Estimates from a network trained on simulations (not calculations).

We ran ML-r2SCAN on the (100) triclinic WCuCd2O6 surface [P-1] (from the bulk band edges) and found that its ionization potential is 6.14 eV.